In place of calculations or measurements, all entries below give a machine-learned model's estimate of what the named method would yield. Some random noise has been added.

For the pair binding energy (> 0 is attractive) for neutral pair from neutral constituents of Ba on Ge's site next to Pd on Ge's site in diamond-cubic Ge (Fd-3m), ML-predicted hybrid DFT (HSE06) yields 2.1 eV.
For an extra C atom between lattice sites added to a monovacancy with two Bi substituted in its first shell in elemental silicon-I (remark: all defects neutral), ML-predicted hybrid DFT (HSE06) gives the binding energy of the added interstitial as 3.5 eV.
When substitutional Ta on the Ge site adjacent to substitutional Sn on the Ge site in zincblende Si0.5Ge0.5 (compositionally ordered alloy) is treated with ML-predicted hybrid DFT (HSE06), the binding energy of the complex for neutral defects (positive means attraction) is 0.3 eV.
Within ML-predicted hybrid DFT (HSE06), the total complex binding energy (summed formation energies of the neutral constituents minus that of the neutral cluster) for the Ga3AsV complex in diamond-cubic Ge (Fd3̄m) comes to about 2.90 eV.
For reference, the ML-predicted hybrid DFT (HSE06) binding energy of the complex (positive means attraction) for neutral pair from neutral constituents for the (Be_Ge + Te_Ge) complex in diamond-cubic germanium is 2.1 eV.
The ML-predicted hybrid DFT (HSE06) prediction for the trap binding energy (last interstitial only, all species neutral, positive if trapped) of a single B interstitial bound to a vacancy decorated with two C on adjacent substitutional sites in α-Ge is 5.5 eV.
Density functional theory with ML-predicted hybrid DFT (HSE06) puts the pairing energy (neutral pair from neutral constituents, positive = bound) for the Y–Ag complex (Y_Ge–Ag_i) in zinc blende Si0.5Ge0.5 (ordered mixed crystal) at about 2.8 eV.
Result for the Mn-B pair (Mn_Si–B_Ge) in zincblende Si0.5Ge0.5 (chemically ordered alloy), ML-predicted hybrid DFT (HSE06) level, pair binding energy for neutral defects (energy released on pairing): 0.1 eV.
ML-predicted hybrid DFT (HSE06) E$_{bind}$ (neutral pair from neutral constituents, isolated defects minus complex) for Pd on Ge's site next to W on Ge's site in zinc-blende SiGe (F-43m, an ordered alloy): 0.5 eV.
